Output of a DFT surrogate (not first-principles results)

Ge in Cu at 400 K / ML-r²SCAN / free energy of segregation to grain boundaries: -0.41 eV
Sr2SiGeP4 [I4/m], (001) surface / ML-r²SCAN / surface energy: 0.59 J/m2
(110) CaGa$_{4}$O$_{7}$ surface [Pmn2$_{1}$, #31], from the bulk band edges / ML-HSE / ionization energy: 8.26 eV
(31$\bar{1}$) Ca$_{2}$Y$_{2}$O$_{5}$ surface [C2/m, #12], from the bulk band edges / ML-HSE / ionization energy: 5.57 eV
Zr10Ge7 [P-31m] / ML-r²SCAN / phonon-limited resistivity at 300 K: 64 μΩ cm
PbSbO2I [Cmcm], (112) surface, from the bulk band edges / ML-r²SCAN / ionization energy: 5.75 eV
monolayer ZrNCl/Pd (100) / ML-r2SCAN+rVV10 / unrelaxed work of separation: 0.57 J/m²
bilayer of ZrB$_{2}$Te$_{6}$ / ML-r2SCAN+rVV10 (remark: this method failed a lab check) / work of separation: 0.320 J/m²
a-Se-Ag (23 at.% Ag, balance Se) / ML-r2SCAN+rVV10 (remark: a learned potential made the glass) / density: 5.57 g/cm³
YBO2Se [Cmc21], Si on B's site / ML-r2SCAN with HSE06 band edges (remark: further charges may be stable) / transition level above valence band (+1/0): 1.46 eV
selenium(I) chloride [P2$_{1}$/c, #14] / ML-r2SCAN+rVV10 / mean electron effective mass: 1.69 m_e
I4/mmm Pt2Si(112) on R-3m KLaTe2(10-14) / ML-r2SCAN+rVV10 with HSE06 band edges (remark: this method failed a lab check) / electron barrier: 0.87 eV
strontium sulphate [P2$_{1}$/c, #14], Mg replacing Sr (MgSr), in the growth environment that most promotes this defect / ML-r2SCAN with HSE06 band edges (remark: further charges may be stable) / formation energy with Fermi level in mid gap: 1.06 eV
vanadium(II) selenide [R$\bar{3}$m, #166] / ML-r2SCAN+D4 / bulk modulus: 60 GPa
Fr$_{4}$PoO$_{5}$ [I4, #79] / ML-r²SCAN / formation energy: -1.28 eV/atom
a-S-Ge-As (42 at.% Ge and 13 at.% As, balance S) / ML-r2SCAN+D3 (remark: a learned potential made the glass) / formation energy: -0.13 eV/atom